Approximate values from a learned model (not calculations).

When Sr6Ge12CN20 in P4mm is calculated with ML-r²SCAN, the electron band mass is 0.42 m_e.